Output of a DFT surrogate for known or invented materials (not first-principles results).

Q: What does ML-r2SCAN+rVV10 give for a-(Al<sub>2</sub>O<sub>3</sub>)<sub>0.69</sub>(Bi<sub>2</sub>O<sub>3</sub>)<sub>0.31</sub> (remark: a learned potential made the glass)?
A: The energy of formation ΔE<sub>f</sub> is -2.63 eV per atom.

Q: What does ML-PBEsol give for Mg<sub>2</sub>Ge (magnesium germanide) (Fm-3m, cubic)?
A: The B<sub>0</sub> is 54 GPa.

Task: estimate the ML-r2SCAN+rVV10 result for Sr18Sn9Mo6O25 (P21/c).
Answer: formation enthalpy -2.34 eV per atom

Task: estimate the ML-HSE06 result for KFe<sub>4</sub>(PO<sub>4</sub>)<sub>3</sub> (P2<sub>1</sub>/c, monoclinic).
Answer: ε<sub>∞</sub> 2.91

Task: estimate the ML-r2SCAN result for Rb2KAuO2 (Pnnm) (remark: without LO-TO splitting).
Answer: highest-frequency Γ mode without LO–TO splitting 571 cm^-1

Q: What does ML-r2SCAN+rVV10 give for GdNbSnN<sub>4</sub> (Ama2, orthorhombic)?
A: The formation enthalpy is -0.95 eV per atom.

Task: estimate the ML-r2SCAN+rVV10 result for a-(ZrO<sub>2</sub>)<sub>0.693</sub>(Ta<sub>2</sub>O<sub>5</sub>)<sub>0.255</sub>(Al<sub>2</sub>O<sub>3</sub>)<sub>0.052</sub> (remark: a learned potential made the glass).
Answer: modulus of elasticity in tension 119 GPa

Task: estimate the ML-r2SCAN result for Se at infinite dilution in bcc ruthenium.
Answer: dissolution energy from the elemental solute 1.56 eV

Task: estimate the ML-r2SCAN result for the (211) surface of AlRu2O6 (P42/mnm).
Answer: E<sub>surf</sub> 1.70 J m-2

Task: estimate the ML-r2SCAN result for the As–Sb exchange defect in SbO(AsO<sub>4</sub>) (Pnma, orthorhombic) (charge: 0).
Answer: total energy change on exchanging the positions of two nearby atoms 1.74 eV

Task: estimate the ML-r2SCAN result for GaH<sub>3</sub> (gallane) (Fd-3m, cubic) (remark: without LO-TO splitting).
Answer: highest-frequency Γ mode without LO–TO splitting 2109 cm^-1

Task: estimate the ML-r2SCAN with HSE06 band edges result for diamond(111) contacted by PtBi (remark: this method failed a lab check).
Answer: φ<sub>Bn</sub> 4.14 eV

Q: What does ML-r2SCAN+rVV10 with HSE06 band edges give for TbHg(100) (Pm-3m) on an AlGaAs<sub>2</sub>(100) (P-4m2) [zincblende (110)] substrate (remark: this method failed a lab check; 4f levels left out)?
A: The φ<sub>Bn</sub> is 0.83 eV.

Q: What does ML-r2SCAN and r2SCAN+rVV10 give for ZnIF (P4/nmm)?
A: The static dielectric constant κ is 7.9.

Task: estimate the ML-r2SCAN+rVV10 result for TlMgPo<sub>2</sub> (R-3m, rhombohedral) (remark: without LO-TO splitting).
Answer: highest-frequency Γ mode without LO–TO splitting 188 cm^-1

Q: What does ML-r2SCAN with HSE06's shift give for a-(SiO<sub>2</sub>)<sub>0.621</sub>(Bi<sub>2</sub>O<sub>3</sub>)<sub>0.214</sub>(Al<sub>2</sub>O<sub>3</sub>)<sub>0.166</sub> (remark: a learned potential made the glass; this method failed a lab check)?
A: The estimated Tauc band gap is 4.33 eV.

Q: What does ML-r2SCAN+rVV10 give for the (001) surface of La4YSc3Te4 (P4/nmm)?
A: The work function Φ is 2.48 eV.

Q: What does ML-r2SCAN, quasi-harmonic to first order give for Ca3Co2Si6NiRu3 (I-4m2)?
A: The r²SCAN orientation-averaged coefficient of linear thermal expansion at 300 K is 8.8 ppm/K.

Task: estimate the ML-r2SCAN+rVV10 with HSE06 band edges result for the ZrS<sub>2</sub>(0001) (P-3m1)/Si(110) (Fd-3m) interface, coincidence cell 3.
Answer: valence band lineup (ZrS<sub>2</sub> measured from Si) -0.53 eV

Task: estimate the ML-r2SCAN result for a (001)-oriented Sc<sub>6</sub>TiFe<sub>2</sub>CuHg<sub>2</sub> surface (P-1, triclinic).
Answer: E<sub>surf</sub> 1.26 J m-2

Task: estimate the ML-r2SCAN+rVV10 result for CsCl(110) (Pm-3m) deposited on CaO(100) (Fm-3m) (remark: this method failed a lab check).
Answer: ideal work of separation 0.31 J m-2

Task: estimate the ML-r2SCAN result for GaP(100) contacted by ScIr.
Answer: specific interfacial energy 0.53 J m-2

Q: What does ML-r2SCAN+rVV10 with HSE06 band edges give for Cr<sub>2</sub>AlC(0001) (P6<sub>3</sub>/mmc) on a BaTiF<sub>6</sub>(11-20) (R-3m) substrate (remark: this method failed a lab check)?
A: The φ<sub>Bn</sub> is 0.56 eV.

Task: estimate the ML-RPBE result for a (110)-oriented FeOsZn surface (P4/nmm, tetragonal).
Answer: E<sub>ads</sub>(C) from RPBE 1.58 eV

Task: estimate the ML-r2SCAN with HSE06's shift result for amorphous As66Se34 (remark: a learned potential made the glass; this method failed a lab check).
Answer: estimated Tauc band gap 1.18 eV

Task: estimate the ML-r2SCAN with HSE06 band edges result for Mg on In's site in InN (P63mc) (remark: further charges may be stable).
Answer: acceptor level (0/−) above E<sub>v</sub> 0.04 eV

Q: What does ML-r2SCAN give for a largely disordered MoSr gate electrode on Al<sub>2</sub>O<sub>3</sub> (remark: a learned potential made the glass)?
A: The rigid work of separation is 3.02 J m-2.

Q: What does ML-r2SCAN give for a (010)-oriented Sr<sub>3</sub>BiTe<sub>3</sub>Ru<sub>2</sub>O<sub>18</sub> surface (C2/c, monoclinic) (from the bulk band edges)?
A: The VBM depth below vacuum is 4.50 eV.

Task: estimate the ML-r2SCAN+rVV10 with HSE06 band edges result for the GeTe(100) (Fm-3m)/Y<sub>6</sub>WO<sub>12</sub>(01-12) (R-3) interface, coincidence cell 2.
Answer: valence band lineup (GeTe measured from Y<sub>6</sub>WO<sub>12</sub>) 3.60 eV

Q: What does ML-HSE06 + SOC give for In0.0625Al0.8125Ga0.125P/AlAs0.25Sb0.75 on AlAs(110) (remark: this method failed a lab check)?
A: The valence band lineup (In<sub>0.0625</sub>Al<sub>0.8125</sub>Ga<sub>0.125</sub>P measured from AlAs<sub>0.25</sub>Sb<sub>0.75</sub>) is -1.32 eV.

Task: estimate the ML-HSE06 result for a-(Y<sub>2</sub>O<sub>3</sub>)<sub>0.308</sub>(Al<sub>2</sub>O<sub>3</sub>)<sub>0.256</sub>(Sc<sub>2</sub>O<sub>3</sub>)<sub>0.145</sub>(SiO<sub>2</sub>)<sub>0.291</sub> (remark: a learned potential made the glass).
Answer: estimated bandgap with tail states 5.44 eV

Q: What does ML-r2SCAN+rVV10 with HSE06 band edges give for Os(0001) deposited on ZrSiO<sub>4</sub>(100)?
A: The φ<sub>Bn</sub> is 2.38 eV.